Machine-learning estimates, not calculations

## film of antiperovskite Na3OCl(110) on trigonal SrMg2N2(0001)
ML-predicted r2SCAN+rVV10 results
work of separation: 0.72 J/m²

## film of tetragonal VNi3(001) on cubic RuS2(100)
ML-predicted r2SCAN+rVV10 results
remark: this method failed a lab check: work of separation
work of separation: 3.41 J/m²